# Learned estimates of DFT results for materials that may not exist

When KHSeO4 in P21/c (T = 300 K) is calculated with ML-r²SCAN, the κL along c is 0.74 W m-1 K-1.

When Ca2ZrTiGe2O10 in P-1 (T = 300 K) is calculated with ML-r²SCAN, the κL along c is 3.42 W m-1 K-1.

We ran ML-r²SCAN on Ag7TaS6 in Pc (T = 300 K) and found that its κL along c is 0.36 W m-1 K-1.

When CrGe3TePSe7 in C2/m (T = 300 K) is calculated with ML-r²SCAN+rVV10, the κL along c is 0.67 W m-1 K-1.

When BaCa5O6 in C2/m (T = 300 K) is calculated with ML-r²SCAN, the κL along c is 3.6 W m-1 K-1.

When AlZnIn5TeSe9 in Imm2 (T = 300 K) is calculated with ML-r²SCAN+rVV10, the κL along c is 1.74 W m-1 K-1.

We ran ML-r²SCAN on Al2(SiN2)3 in R-3c (T = 300 K) and found that its κL along c is 87 W m-1 K-1.

We ran ML-r²SCAN+U on Rb3ScO3 in C2/m (T = 300 K) and found that its κL along c is 1.23 W m-1 K-1.

We ran ML-r²SCAN on Mg2WN3 in Cmc21 (T = 300 K) and found that its κL along c is 25.7 W m-1 K-1.

When Cs4Mn2BiAsSe4 in Fdd2 (at 300 K) is calculated with ML-r²SCAN+rVV10, the κL along c is 0.339 W m-1 K-1.

When Hf2MgRuSb2 in I-42d (at 300 K) is calculated with ML-r²SCAN, the κL along c is 7.6 W m-1 K-1.

When TlCr5Se8 in C2/m (T = 300 K) is calculated with ML-r²SCAN, the κL along c is 0.85 W m-1 K-1.

We ran ML-r²SCAN on Ba2CuO2S in P4/mmm (T = 300 K) and found that its κL along c is 2.33 W m-1 K-1.

We ran ML-r²SCAN on Ni2SbScO6 in Cmc21 (T = 300 K) and found that its κL along c is 10.4 W m-1 K-1.

We ran ML-r²SCAN+U on LiW3O8 in Pc (T = 300 K) and found that its κL along c is 6.0 W m-1 K-1.